Surrogate-model predictions

α-Al2O3, Te in place of one O atom next to a Cu interstitial; ML-predicted HSE06 (remark: shallow levels aren't counted); transition level above valence band (+2/+1) 2.89 eV
wurtzite GaN, N interstitial next to Zr at a site normally held by Ga; ML-estimated HSE06 (remark: shallow levels aren't counted); position of the +1/0 level above the VBM 1.7 eV